These calculated values have been blurred a little, so none is exact.

The predicted ideal work of separation with unrelaxed surfaces for the Ca$_{3}$Al/SiO$_{2}$ interface (remark: a learned potential made the glass), using approximate r²SCAN, is 2.91 J m-2.
For the transition level (3-/4-) below E$_{c}$ for a complex of a gallium vacancy and a magnesium dopant on a gallium site (V$_\text{Ga}$–Mg$_\text{Ga}$) in gallium nitride (remark: Mg_Ga–v_Ga(-4) may not be converged; Mg_Ga–v_Ga can rearrange into a lower defect), the approximate HSE06 value is 0.3 eV.
If approximate r²SCAN with HSE06 band edges is used for the largely disordered NiZr/ZrO$_{2}$ interface, interfacial oxygen 7 nm⁻² (remark: a learned potential made the glass; doubtful), the resulting E$_{F}$ − E$_{v}$ at the interface is about 4.26 eV.
Method: approximate r²SCAN; property: ideal work of separation with unrelaxed surfaces; structure: the PtW/SiO$_{2}$ interface (remark: a learned potential made the glass); value: about 0.80 J m-2.
Estimated E$_{m}$ along [0 0 1] for Ta migration by the vacancy mechanism in SnO2 (P42/mnm, rutile, on Sn's site, paired with a vacancy of Sn, charge -3) (approximate HSE06): about 4.08 eV.
The entry for arsenic interstitial migration in gallium phosphide (1- charge state) records the approximate r²SCAN three-dimensional migration energy as 2.02 eV.
System: the Cu(001)/YF$_{3}$(001) interface (remark: this method failed a lab check: a work of adhesion's change between two substrates); functional: approximate r²SCAN+rVV10; ideal work of separation: 0.75 J m-2.
As for SiGe(100) with a V$_{5}$Si$_{3}$ overlayer, the E$_{c}$ − E$_{F}$ at the interface with approximate r²SCAN with HSE06 band edges comes out at 0.37 eV.
The predicted valence band offset ΔE$_{v}$ (positive if lower in OsAs$_{2}$) for Pm-3m LaAlO3(110) on Pnnm OsAs2(010), using approximate r²SCAN+rVV10 with HSE06 band edges, is -2.16 eV.
